Learned estimates of DFT results for materials that may not exist (not calculations).

Formula; Method; Remark; Shift in threshold voltage [V]
amorphous SiO2/HfO2 with a mixed-oxide dipole layer (50% Bi, 50% Ge); ML-r²SCAN; "a learned potential made the glass; this method failed a lab check; the HfO2 is largely crystalline"; -0.489
amorphous SiO2/HfO2 with a mixed-oxide dipole layer (75% Sn, 25% Zr); ML-r²SCAN; "a learned potential made the glass; this method failed a lab check; the HfO2 is largely crystalline"; -0.057